# A fitted model's guesses

La$_{3}$O$_{3}$Se (space group R-3) / ML-r2SCAN / mean linear thermal expansion at 300 K 9.7 ppm/K